Machine-learning estimates, not calculations

{"compound": "orthorhombic LaInO₃(100) on top of cubic BaZrO₃(110)", "method": "ML-predicted r2SCAN+rVV10", "ideal work of separation (W_sep) [J m-2]": 2.75}
{"compound": "rhombohedral CaSnF₆(01-12) on top of cubic AlAs(110)", "method": "ML-predicted r2SCAN+rVV10", "ideal work of separation (W_sep) [J m-2]": 0.8}
{"compound": "P4/mcc TaTe4(100) on P-3m1 Co2AlSi2(11-20)", "method": "ML-predicted r2SCAN+rVV10", "ideal work of separation (W_sep) [J m-2]": 1.01}
{"compound": "Pm-3m Ti3AlC(110) on Pm-3m ScAl3(100)", "method": "ML-predicted r2SCAN+rVV10", "ideal work of separation (W_sep) [J m-2]": 3.37}
{"compound": "orthorhombic HfTe₅(010) on top of tetragonal TaAs(103)", "method": "ML-predicted r2SCAN+rVV10", "ideal work of separation (W_sep) [J m-2]": 0.42}
{"compound": "P41212 SiO2(101) on Pnma SrCaSn(001)", "method": "ML-predicted r2SCAN+rVV10", "ideal work of separation (W_sep) [J m-2]": 2.43}
{"compound": "tetragonal TiAl₃(001) on top of cubic Laves phase LuIr₂(111)", "method": "ML-predicted r2SCAN+rVV10", "ideal work of separation (W_sep) [J m-2]": 4.6}
{"compound": "MgCu2-type HfMo₂(111) on top of α-Ti₃AlC₂(0001)", "method": "ML-predicted r2SCAN+rVV10", "ideal work of separation (W_sep) [J m-2]": 5.34}
{"compound": "P-43m Cu3VS4(100) on Pnma Ba3GeO(010)", "method": "ML-predicted r2SCAN+rVV10", "ideal work of separation (W_sep) [J m-2]": 1.48}
{"compound": "orthorhombic Mo₂C(010) on top of orthorhombic NbB(010)", "method": "ML-predicted r2SCAN+rVV10", "ideal work of separation (W_sep) [J m-2]": 4.9}
{"compound": "Sr(001) deposited on Ti₂N(110) (anti-rutile type)", "method": "ML-predicted r2SCAN+rVV10", "remark": "this method has passed no lab check, and failed one on pairs that react", "separation work [J m-2]": 1.54}
{"compound": "Rh(111) deposited on LaScO₃(010) (orthorhombic perovskite type)", "method": "ML-predicted r2SCAN+rVV10", "remark": "this method failed a lab check: a work of adhesion's change between two substrates", "separation work [J m-2]": 1.58}
{"compound": "P4/mmm NbIr(101) on P-6m2 NbN(10-10)", "method": "ML-predicted r2SCAN+rVV10", "ideal work of separation (W_sep) [J m-2]": 3.44}
{"compound": "cubic NbO(110) on top of tetragonal SrGa₄(112)", "method": "ML-predicted r2SCAN+rVV10", "ideal work of separation (W_sep) [J m-2]": 1.57}
{"compound": "CuAu(101) deposited on Al-terminated AlB₂(0001) (aluminium diboride type)", "method": "ML-predicted r2SCAN+rVV10", "remark": "this method has passed no lab check, and failed one on pairs that react", "separation work [J m-2]": 2.88}
{"compound": "Sc(0001) deposited on V₂C(111) (ζ-Fe2N type)", "method": "ML-predicted r2SCAN+rVV10", "remark": "this method has passed no lab check, and failed one on pairs that react", "separation work [J m-2]": 3.6}
{"compound": "Pd(111) on C-ended Ti3AlC(001) (antiperovskite structure)", "method": "ML-predicted r2SCAN+rVV10", "remark": "this method has passed no lab check, and failed one on pairs that react", "separation work [J m-2]": 4.03}
{"compound": "tetragonal BaSe₃(001) on top of orthorhombic LaBO₃(101)", "method": "ML-predicted r2SCAN+rVV10", "ideal work of separation (W_sep) [J m-2]": 0.53}
{"compound": "orthorhombic Ru₅Si₃(010) on top of cubic antiperovskite K₃OI(100)", "method": "ML-predicted r2SCAN+rVV10", "remark": "this method failed a lab check: work of separation", "ideal work of separation (W_sep) [J m-2]": 1.53}
{"compound": "Fe(110) deposited on YTaO₄(−111) (M′-fergusonite type)", "method": "ML-predicted r2SCAN+rVV10", "remark": "this method failed a lab check: a work of adhesion's change between two substrates", "separation work [J m-2]": 1.41}
{"compound": "orthorhombic La₂TiO₅(001) on top of orthorhombic BaSiN₂(010)", "method": "ML-predicted r2SCAN+rVV10", "ideal work of separation (W_sep) [J m-2]": 0.69}
{"compound": "orthorhombic IrSi(101) on top of tetragonal Sn(100)", "method": "ML-predicted r2SCAN+rVV10", "ideal work of separation (W_sep) [J m-2]": 1.82}
{"compound": "face-centered cubic Al(100) on top of tetragonal SrMoO₄(001)", "method": "ML-predicted r2SCAN+rVV10", "remark": "this method failed a lab check: work of separation", "ideal work of separation (W_sep) [J m-2]": 0.84}
{"compound": "tetragonal AlInAs₂(001) [zincblende (100)] on top of orthorhombic Sr₂Sn(001)", "method": "ML-predicted r2SCAN+rVV10", "ideal work of separation (W_sep) [J m-2]": 1.27}
{"compound": "body-centered cubic Na(110) on top of cubic Ir₃Ge₇(110)", "method": "ML-predicted r2SCAN+rVV10", "ideal work of separation (W_sep) [J m-2]": 1.54}
{"compound": "R-3m RbErS2(0001) on Fd-3m Ge(111)", "method": "ML-predicted r2SCAN+rVV10", "ideal work of separation (W_sep) [J m-2]": 0.35}
{"compound": "F-43m BAs(110) on Fm-3m Rb2S(110)", "method": "ML-predicted r2SCAN+rVV10", "ideal work of separation (W_sep) [J m-2]": 0.38}
{"compound": "orthorhombic IrSi(101) on top of monoclinic B₄C(010)", "method": "ML-predicted r2SCAN+rVV10", "remark": "this method failed a lab check: work of separation", "ideal work of separation (W_sep) [J m-2]": 3.1}
{"compound": "Cu₃Au(111) deposited on Li₃PO₄(110) (lithiophosphate type)", "method": "ML-predicted r2SCAN+rVV10", "remark": "this method failed a lab check: a work of adhesion's change between two substrates", "separation work [J m-2]": 0.57}
{"compound": "orthorhombic TiGe₂(010) on top of trigonal Ni₂In₃(0001)", "method": "ML-predicted r2SCAN+rVV10", "ideal work of separation (W_sep) [J m-2]": 1.86}
{"compound": "cubic Laves phase MgCu₂(110) on top of anti-K2NiF4-type Ca₄Bi₂O(001)", "method": "ML-predicted r2SCAN+rVV10", "remark": "this method failed a lab check: work of separation", "ideal work of separation (W_sep) [J m-2]": 1.31}
{"compound": "Pm-3n V3Sb(110) on P-6m2 WN(0001)", "method": "ML-predicted r2SCAN+rVV10", "ideal work of separation (W_sep) [J m-2]": 6.77}